At the ML-r²SCAN+rVV10 level, P6422 TaSi2(10-11) on P21212 Pd7Se4(100) (remark: this method failed a lab check) shows a W_sep of 3.11 J/m^2.